{"formula": "Ag₂Ga₂Se₃O", "sg": "C2, monoclinic", "case": "missing O atom (VO)", "xc": "ML-DD-RSH-CAM", "remark": "further charges may be stable", "transition level ε(-/0) measured from the VBM [eV]": 1.71}
{"formula": "In2AsP", "sg": "P-4m2", "case": "(101) surface, from the bulk band edges", "xc": "ML-HSE06 hybrid DFT", "ionisation energy [eV]": 5.24}
{"formula": "SrPt₂Bi₂(001)", "sg": "P4/nmm, tetragonal", "xc": "ML-r2SCAN meta-GGA", "WF [eV]": 3.68}
{"formula": "a-Ga₁₉Ge₂₁Se₆₀ (at.%)", "xc": "ML-r2SCAN+rVV10", "remark": "a learned potential made the glass", "mass density ρ_m [g/cm^3]": 4.60}
{"formula": "Sn4Sb2Pt5", "sg": "P4/m", "case": "(120) surface", "xc": "ML-r2SCAN meta-GGA", "WF [eV]": 4.55}
{"formula": "GaAs₀.₆₈₇₅Sb₀.₃₁₂₅/In₀.₃₁₂₅Ga₀.₆₈₇₅As₀.₅P₀.₅ on a (110) Ge substrate", "xc": "ML-HSE06+SOC", "remark": "this method failed a lab check", "VBM of the first layer relative to the second layer [eV]": 0.65}
{"formula": "interface between Zr₃In and amorphous ZrO₂, interfacial oxygen 2 nm⁻²", "xc": "ML-r2SCAN meta-GGA", "remark": "a learned potential made the glass; this method failed a lab check", "effective work function (EWF) [eV]": 3.61}
{"formula": "BaMgNd₂O₂F₆", "sg": "P4mm, tetragonal", "xc": "ML-r2SCAN, quasi-harmonic to first order", "mean linear thermal expansion coefficient at 300 K from r2SCAN [10⁻⁶/K]": 16.2}
{"formula": "Cu₂MgSiSe₂O₂(010)", "sg": "C2, monoclinic", "case": "from the bulk band edges", "xc": "ML-r2SCAN meta-GGA", "ionisation energy [eV]": 5.17}
{"formula": "RbGaSe2", "sg": "I-42d", "case": "Pd on Ga's site", "xc": "ML-HSE06 hybrid DFT", "remark": "further charges may be stable", "transition level ε(-/0) measured from the VBM [eV]": 1.05}
{"formula": "amorphous Nd0.8Zr0.2O1.6 on 3C-SiC", "xc": "ML-r2SCAN with hybrid band edges", "remark": "a learned potential made the glass; this method failed a lab check; 4f levels left out", "CBO (barrier for electrons) [eV]": 2.71}
{"formula": "crystalline NbTaC2 on amorphous Al2O3 with 4.5 O/nm² between them", "xc": "ML-r2SCAN meta-GGA", "remark": "a learned potential made the glass", "work of adhesion W_ad for rigid separation [J/m2]": 2.25}
{"formula": "interface between crystalline MoTiC₂ and amorphous ZrO₂", "xc": "ML-r2SCAN meta-GGA", "remark": "a learned potential made the glass", "work of adhesion W_ad for rigid separation [J/m2]": 1.48}
{"formula": "Cu₃HfO₅(001)", "sg": "C2, monoclinic", "xc": "ML-r2SCAN meta-GGA", "surface energy [J/m2]": 0.95}
{"formula": "Na₂PtS₂", "sg": "Cmc2₁, orthorhombic", "case": "missing S atom (VS)", "xc": "ML-HSE06 hybrid DFT", "remark": "further charges may be stable", "transition level ε(0/+) measured from the VBM [eV]": 0.40}
{"formula": "F-43m AlSb(110) on Cm ScAl3N4(010) [wurtzite (11-20)]", "xc": "ML-r2SCAN+rVV10 with HSE06 band edges", "VBM of the film relative to the substrate [eV]": 2.30}